A fitted model's guesses for known or invented materials (not first-principles results).

When CaAgAuZn in R3̄ is calculated with ML-r2SCAN meta-GGA, the elastic tensor component C44 is 18 GPa.

We ran ML-r2SCAN meta-GGA on LaAg₃Se₃ in R3̄ and found that its elastic tensor component C44 is 19 GPa.

When Co9Cu3Si4Ge21 in P21/m is calculated with ML-r2SCAN meta-GGA, the elastic tensor component C44 is 73 GPa.

We ran ML-r2SCAN meta-GGA on V6PdSn in Pm-3 and found that its elastic tensor component C44 is 61 GPa.

When Y₉Pu₂Sc₂Sn₃ in P4/mmm is calculated with ML-r2SCAN meta-GGA, the elastic tensor component C44 is 42 GPa.

We ran ML-r2SCAN meta-GGA on NiRh2Ge4 in R-3m and found that its elastic tensor component C44 is 54 GPa.

When Nb6AlTe in Pm-3 is calculated with ML-r2SCAN meta-GGA, the elastic tensor component C44 is 55 GPa.

We ran ML-r2SCAN+rVV10 on Ag₃AlS₄ in I4̄2m and found that its elastic tensor component C44 is 14 GPa.

When Y₈P₄Se₃ in C2/m is calculated with ML-r2SCAN meta-GGA, the elastic tensor component C44 is 56 GPa.

We ran ML-r2SCAN meta-GGA on Zr3Nb2Hf3 in Im-3m and found that its elastic tensor component C44 is 44 GPa.

We ran ML-r2SCAN+U on BaCaMnO₄ in P4₂/mnm and found that its elastic tensor component C44 is 66 GPa.

We ran ML-r2SCAN meta-GGA on NbRh12Fe3 in P4/mmm and found that its elastic tensor component C44 is 166 GPa.

When Sr2EuMg2GaO7 in Ima2 is calculated with ML-r2SCAN meta-GGA, the elastic tensor component C44 is 66 GPa.

When MgSi in Cmcm is calculated with ML-r2SCAN meta-GGA, the elastic tensor component C44 is 27 GPa.

When In6Ga6O11 in P-1 is calculated with ML-r2SCAN meta-GGA, the elastic tensor component C44 is 30 GPa.

When Hf₄Cu₅GeTe₄ in P3̄m1 is calculated with ML-r2SCAN+rVV10, the elastic tensor component C44 is 22 GPa.

When Ba₃C₃Te in P1 is calculated with ML-r2SCAN meta-GGA, the elastic tensor component C44 is 13 GPa.

When Ge₂CoF₆ in P2₁/c is calculated with ML-r2SCAN+U, the elastic tensor component C44 is 14 GPa.

When Ba₄GeSi in R3̄m is calculated with ML-r2SCAN meta-GGA, the elastic tensor component C44 is 13 GPa.

When NiTbTiS₄ in Imma is calculated with ML-r2SCAN meta-GGA, the elastic tensor component C44 is 35 GPa.

When InCu10SbTe6 in F-43m is calculated with ML-r2SCAN meta-GGA, the elastic tensor component C44 is 22 GPa.

We ran ML-r2SCAN meta-GGA on SrZn₅CrAg₄W₄ in Pm and found that its elastic tensor component C44 is 44 GPa.

We ran ML-r2SCAN meta-GGA on Sc₆Cu₅ in Immm and found that its elastic tensor component C44 is 39 GPa.

We ran ML-r2SCAN+U on Hf₉VO₂₀ in P1 and found that its elastic tensor component C44 is 93 GPa.